Rough figures, taken from calculations and perturbed at random.

Evaluating the valence band offset (AlAs less GaAs) for the interface of AlAs on GaAs(001) with approximate HSE06 gives -0.58 eV.
Turning to the Ge/Si(110) heterojunction, the approximate HSE06 valence band offset (Ge less Si) amounts to 1.05 eV.
According to approximate HSE06, the valence band offset (Ge less Si) for the interface of Ge on Si(001) equals about 0.75 eV.
Within the approximate HSE06 approximation, the valence band offset (GaAs less Ge) for the GaAs-on-Ge(110) heterojunction takes the value -0.47 eV.
Question: For the Ge/Si(111) heterojunction, what is the valence band offset (Ge less Si) in approximate HSE06? Answer: about 0.8 eV.
Density functional theory with approximate r2SCAN puts the valence band offset (Ge less Si) for the Ge/Si(110) heterojunction at about 0.93 eV.
Entry for the In0.25Ga0.75N/GaN(0001) interface: approximate r2SCAN valence band offset (In0.25Ga0.75N less GaN) = 0.16 eV.
The approximate r2SCAN prediction for the valence band offset (In0.5Al0.5As less In0.5Ga0.5As) of the In0.5Al0.5As/In0.5Ga0.5As(001) interface is -0.24 eV.
The entry for the InAs/GaSb(001) interface records the approximate HSE06 valence band offset (InAs less GaSb) as about -0.41 eV.
[approximate HSE06] The valence band offset (Si0.5Ge0.5 less Ge) for the interface of Si0.5Ge0.5 on Ge(001) (remark: the alloy is an ordered stand-in) is -0.1 eV.
Note on the AlAs/GaAs(001) interface: valence band offset (AlAs less GaAs) with approximate HSE06 is -0.6 eV.
We consider the AlAs/GaAs(001) interface, for which the approximate HSE06 valence band offset (AlAs less GaAs) is -0.50 eV.
For the valence band offset (Si0.75Ge0.25 less Si) for the Si0.75Ge0.25-on-Si(001) heterojunction (remark: the alloy is an ordered stand-in), the approximate HSE06 value is 0.12 eV.
Note that the approximate HSE06 valence band offset (In0.5Ga0.5As less InP) for the In0.5Ga0.5As/InP(001) interface is 0.21 eV.
Question: For the Al0.25Ga0.75As/GaAs(001) interface, what is the valence band offset (Al0.25Ga0.75As less GaAs) in approximate r2SCAN? Answer: -0.2 eV.
Using approximate HSE06, we find that the valence band offset (Al0.25Ga0.75N less GaN) for the Al0.25Ga0.75N/GaN(0001) interface is -0.2 eV.
If approximate r2SCAN is used for the Si0.5Ge0.5-on-Si(111) heterojunction (remark: the alloy is an ordered stand-in), the resulting valence band offset (Si0.5Ge0.5 less Si) is about 0.3 eV.
The table lists the approximate r2SCAN valence band offset (Si less Si0.75Ge0.25) for the interface of Si on Si0.75Ge0.25(001) (remark: the alloy is an ordered stand-in) as 0.02 eV.
